monoclinic Ba₃HfW₃O₁₄ [C2]
functional: ML-r²SCAN
predicted E_gap: 3.64 eV

orthorhombic La₃AsS₂ [Immm]
functional: ML-r²SCAN
predicted E_gap: 0.00 eV

orthorhombic AgHg₂GaS₄ [Pmn2₁]
functional: ML-r²SCAN
predicted E_gap: 0.69 eV

Sc2In2SnS2 [I41/amd]
functional: ML-r2SCAN+rVV10
predicted E_gap: 0.00 eV